At the ML-r2SCAN+rVV10 level, Co10H8Br2HgN2S2 (No. 15) shows an elastic constant (C11) of 79 GPa.
According to ML-r2SCAN, a (001) slab of In5KS7 (No. 11) has a tensile surface stress averaged over directions of 0.04 N/m.
According to ML-r2SCAN, MgRh2Zn9 (I41/amd) has a colour CIELAB (L*) of 81.9.
At the ML-r2SCAN level, Cs2CrO4 (Cmcm) shows a Debye temperature of the mean phonon frequency of 601 K.